Estimated by a model fitted to DFT

crystal; symmetry; case; functional; result
4H-SiC; -; one Cl atom in place of a host Si atom and an extra C atom between lattice sites on neighbouring sites; ML-predicted HSE06; binding energy (positive if they attract) (Cl_Si(0) + C_i(0) → Cl_Si–C_i(0)) 4.19 eV
polar orthorhombic HfO2; -; Al on Hf's site next to a vacancy of Hf; ML-predicted HSE06; pair binding energy (Al_Hf(-1) + v_Hf(0) → Al_Hf–v_Hf(-1)) 0.91 eV
Al2O3; -; W_int carrying total charge +3, θ-phase; ML-predicted r2SCAN; migration barrier 1.72 eV
HfZrO4; Pc; nearest-neighbor pair of a missing zirconium atom and aluminum in place of one hafnium atom, an ordered alloy; ML-estimated HSE06; charge-neutral pair binding energy 1.06 eV